Estimates, from a fitted model

# ML-estimated band gap [eV]; ML-estimated modulus of compression [GPa]; ML-estimated Debye temperature Θ_D [K]; ML-estimated melting point [K]; ML-estimated static dielectric constant ε(0)
K₂SnAs₁.₅Fe₀.₅S₆ | 1.5, 22.3, 216, 810, 12.5
NaCu0.2Ag0.8ZrS3 | 1.7, 48.3, 254, 1200, 27.2
SmSr₂TaO₆ | 4.4, 140, 411, 2700, 26.9
SrLiAsSe4 | 1.8, 28.0, 200, 930, 11.6
Sr3Sn(SbSe4)2 | 0.9, 38.5, 200, 1100, 35.4
MnGe₂S₄ (#166) | 1.7, 38.3, 258, 970, 14.4
FeAs₁.₇P₀.₃O₆ | 2.6, 92, 452, 1100, 9.0
TlPOCl₄ | 4.4, 11.6, 140, 410, 8.0